Estimates, from a fitted model

ML-estimated elastic constant C12 [GPa]
Mg0.9Ca0.1F2: 71
MgAsP: 33
KCsBr2: 6.6
MnO8Sr6: 54
Dy2S7Ti2: 53
AsLaSe4: 23
AlPd2Ti: 140
Cl6Cs2KLu: 10